Properties predicted by machine learning for materials that may not exist.

When the TiSb2/ZnO(000-1) metal-semiconductor junction is calculated with ML-r2SCAN meta-GGA, the specific interface energy γi is -1.8 J m⁻². We ran ML-r2SCAN meta-GGA on the Mg/diamond(001) metal-semiconductor junction and found that its specific interface energy γi is 3.5 J m⁻².